ML-DFT (r2SCAN) predicts that AgInP2Sr (P3m1) has a predicted bandgap of 0.23 eV. ML-DFT (r2SCAN) predicts that Cu7MgV10 (Amm2) has a Drude plasma frequency of 2.25 eV. ML-DFT (r2SCAN) predicts that BFe12P5(31-40) surface (P-62m) has a workfunction of 4.44 eV. ML-r²SCAN+rVV10 gives the cubic ZrO2(111)/Ta4AlC3(0001) interface (remark: this method failed a lab check) a work of separation per unit area of 2.42 J/m². ML-DFT (r2SCAN) gives B2Co5IrSi2 (P4/mbm) a Drude plasma frequency of 2.87 eV. ML-DFT (r2SCAN) predicts that MgTi2Ir3 (P4/mmm) has a Drude plasma frequency of 4.28 eV. ML-r²SCAN on a learned potential's paths predicts that O migration by the vacancy mechanism in Si2OS3 (P-4n2) (charge: 1, path: the easiest) has a diffusion barrier of 1.23 eV. an ML model of the study of adsorption in HSE06+D4 (starting from r²SCAN's structures) gives pentatungsten trisilicide(101) surface (I4/mcm) a HSE06+D4 adsorption energy of oxygen of -1.63 eV.